Task: estimate the ML-HSE06 + SOC result for the junction between InxGa1−xSb (x = 0.5) and In0.1875Al0.625Ga0.1875As0.4375Sb0.5625, coherently strained to (001)-oriented InP (remark: this method failed a lab check).
Answer: electron barrier from In0.5Ga0.5Sb into In0.1875Al0.625Ga0.1875As0.4375Sb0.5625 0.39 eV

Task: estimate the ML-r2SCAN+rVV10 result for a-Ge9Se21Te70 (remark: a learned potential made the glass).
Answer: density 5.34 g/cm³

Q: What does ML-r2SCAN meta-GGA give for a-Si0.46Sr0.46Y0.08OxNy (N/(N+O) = 0.2) (remark: a learned potential made the glass)?
A: The formation energy E_f is -2.81 eV/atom.

Q: What does ML-r2SCAN+U give for CdFe3O32P8Zn8 in P-1 (remark: without LO-TO splitting)?
A: The highest Γ-point phonon frequency is 1169 cm-1.